Within ML-r2SCAN, without spin-orbit coupling, over all directions, Ga6MoWN10 (P21/m) is found to have an electron band mass of 0.9 m0.
Within ML-r2SCAN with HSE06's shift, Si₀.₅₁K₀.₂₉Zr₀.₁₅Li₀.₀₅Ox glass (remark: a learned potential made the glass; this method failed a lab check) is found to have an estimated Tauc gap of 5.8 eV.